According to ML-r2SCAN+rVV10, BaBiSe2F (space group P4/nmm) has a hole mass of 0.37 m_e.
According to ML-r2SCAN meta-GGA, Ac3La3Be2Sb2Te14 (space group P3m1) has a hole mass of 0.75 m_e.